Estimated by a model fitted to DFT

## TaC in Fm-3m, Ta-site Sr with an adjacent Ta vacancy, rock-salt
surrogate r2SCAN results
energy barrier for diffusion (excluding formation): 4.67 eV

## 4H-SiC, Y_i^+1
surrogate HSE06 results
migration enthalpy: 2.27 eV

## ZnSe, S_Se–V_Se pair in the 0 charge state, zinc-blende
estimated r2SCAN results
kinetic barrier to long-range diffusion: 2.25 eV

## hafnon, HfSiO4, W_int in the +1 charge state
estimated HSE06 results
migration barrier: 1.07 eV

## Al2O3, +1 state of Cr in interstitial configuration, corundum
estimated r2SCAN results
diffusion barrier: 3.24 eV

## BN in P63/mmc, Ru on interstitial sites in the +2 charge state, hexagonal
ML-predicted HSE06 results
activation energy for migration: 0.85 eV

## GaSb in F-43m, Hf interstitial with charge +1, zinc-blende
estimated r2SCAN results
activation energy for migration: 1.56 eV

## Ga2O3, Mn_int in charge state 0, β-phase
ML-estimated r2SCAN results
energy barrier for diffusion (excluding formation): 0.23 eV